ML-r²SCAN predicts that CrCo4Ni (P4/mmm) has a Pugh's ductility index (B/G) of 1.89.
ML-r2SCAN+rVV10 predicts that Ba8Bi6MoO8 (R-3m) has a lowest plasmon energy ħω_pl of 3.8 eV.
ML-r2SCAN + SOC predicts that C38H32O4Ru4 (P-1) has a r2SCAN band gap with spin-orbit coupling of 2.69 eV.
ML-r2SCAN shifted to the HSE06 gap gives RbCN (Pmmn, #59) a birefringence (λ = 589 nm) of 0.127.
ML-r²SCAN gives nickel iridium silver boride (NiIr2Ag2B) (P4/mmm, #123) a N(EF) with SOC of 0.543 per eV per atom.
ML-r2SCAN+rVV10 shifted to the HSE06 gap gives Ag5Te4Mo4W2S11 (R3, #146) a refractive index n (λ → ∞) of 3.31.
ML-r²SCAN predicts that PtPd4IrFe2Mg4 (Cmmm, #65) has a 550 nm reflectance of 59.1 %.
ML-r²SCAN predicts that intermetallic Ba8Ni2Au (C2/m, #12) has a speed of sound (longitudinal) of 2.07 km s⁻¹.
ML-r2SCAN+rVV10 and r2SCAN predicts that lead europium iodide (Pb2EuI6) (R-3m, #166) has a polaron mass for holes of 8.5 m0.
ML-r²SCAN predicts that intermetallic LaMg2Ag8 (C2/m, #12) has a minimum unscreened plasma frequency of 3.80 eV.
ML-r²SCAN gives magnesium iron nickel nitride (Mg2FeNiN) (Pmm2, #25) a V/N of 13.0 Å³/atom.
ML-r2SCAN+rVV10 gives BO2NH2I (P-1, #2) a single-crystal elastic constant C66 of 13.9 GPa.
ML-r²SCAN predicts that intermetallic AlSc2Au (Immm, #71) has a dip reflectance of 45.2 %.
ML-r2SCAN+rVV10 gives LaO(BrO3) (Pcca) (at 300 K) a 4ph percentage of the scattering rate of heat-carrying modes of 12.7.
ML-r²SCAN gives Ca8WNi7F48 (R-3) an atomisation energy per atom of 4.32 eV atom⁻¹.
ML-r²SCAN predicts that TaNb3FeAs2 (P63/mcm) has a bulk modulus of 191 GPa.
ML-r2SCAN + SOC predicts that mercury hafnium iodide (HgHf2I4) (C2/m, #12) has a r2SCAN band gap with spin-orbit coupling of 0.49 eV.
ML-r2SCAN with HSE06 band edges predicts that Si substituting for Al in Al3O3N (R-3m, #166) (remark: further charges may be stable) has a (+/0) charge transition level below the CBM of 0.22 eV.
ML-r²SCAN gives intermetallic BaAg5Al2 (Immm, #71) a single-crystal elastic constant C44 of 20.9 GPa.
ML-r²SCAN predicts that manganese nickel silicide (Mn2NiSi6) (P4/mmm, #123) has a calculated density of 5.00 g/cm3.
ML-r2SCAN with HSE06 band edges predicts that Zr substituting for Dy in dysprosium sesquisulfide (Dy2S3) (Fddd, #70) (remark: further charges may be stable; 4f levels left out) has a (+/0) charge transition level below the CBM of 0.25 eV.
ML-r²SCAN gives Hf2ZnCuGe2Au2 (Pmmm, #47) a 650 nm reflectance of 51.8 %.
ML-r2SCAN + SOC gives Sr2P7Br (P21/m, #11) a SOC-induced spin-splitting parameter α (conduction band) of 0.0000 eV Å.
ML-r2SCAN+rVV10 gives C16H14CoN4O2Mo2 (P-1, #2) a single-crystal elastic constant C12 of 11 GPa.
ML-r²SCAN gives VPdB (Cmcm) a hyperbolic bandwidth of 0.000 eV.
ML-r2SCAN shifted to the HSE06 gap predicts that H3PtGa3O8 (R-3m, #166) has a Vd of 37.0.
ML-r2SCAN+U gives BaGeMnO5 (C2/c, #15) a max. atomic-sphere spin moment ms of 2.55 Bohr magnetons.
ML-r²SCAN gives intermetallic ScZrAgGa (F-43m, #216) an RMS Fermi velocity of 3.14 ×10⁵ m/s.
ML-HSE06 + SOC predicts that the junction between Si0.59375Ge0.40625 and GaAs0.4375P0.4375Sb0.125, coherently strained to (001)-oriented Si has an estimated Eg(GaAs0.4375P0.4375Sb0.125) of 1.12 eV.
ML-r2SCAN+rVV10 with HSE06 band edges predicts that Fm-3m PtIn2(110) on Pnma YAlO3(110) (remark: this method failed a lab check) has a ΦBp of 3.97 eV.
ML-r2SCAN+rVV10 and r2SCAN gives SnTe2S (P21/m, #11) a highest LO frequency of the IR-active modes of 288 cm^-1.
ML-HSE predicts that La substituting for Ca in calcium monosulfide (CaS) (Fm-3m, #225) (remark: further charges may be stable) has a (+/0) charge transition level below the CBM of 0.03 eV.